Estimated by a model fitted to DFT

ML-estimated r2SCAN+rVV10 run on I4/m Ta4N5(100) on Fm-3m LaS(100) finished: work per unit area to separate the interface into two free surfaces = 1.83 J/m2
ML-estimated r2SCAN+rVV10 run on tetragonal BaTiO3(210)/Bi2O2Te(103) interface finished: work per unit area to separate the interface into two free surfaces = 1.19 J/m2
ML-estimated r2SCAN+rVV10 run on K(110)/Nb3Sn(111) interface finished: work per unit area to separate the interface into two free surfaces = 0.89 J/m2
ML-estimated r2SCAN+rVV10 run on Pm(0001)/LaMg2(110) interface finished: work per unit area to separate the interface into two free surfaces = 1.91 J/m2
ML-estimated r2SCAN+rVV10 run on BaSnO3(110)/ThO2(110) interface finished: work per unit area to separate the interface into two free surfaces = 1.52 J/m2
ML-estimated r2SCAN+rVV10 run on NiSi2(111)/MgGeP2(110) interface (remark: this method failed a lab check: work of separation) finished: work per unit area to separate the interface into two free surfaces = 1.28 J/m2
ML-estimated r2SCAN+rVV10 run on Nb3Sn(111)/Ti5Si3(0001) interface finished: work per unit area to separate the interface into two free surfaces = 4.18 J/m2
ML-estimated r2SCAN+rVV10 run on CdAs2(100)/BaCu2S2(101) interface finished: work per unit area to separate the interface into two free surfaces = 0.77 J/m2